Output of a DFT surrogate for real and hypothetical materials:

When tetragonal MoO₂(101) deposited on α-W(111) is calculated with ML-r2SCAN+rVV10 (remark: this method failed a lab check), the ideal work of separation (W_sep) is 3.76 J/m².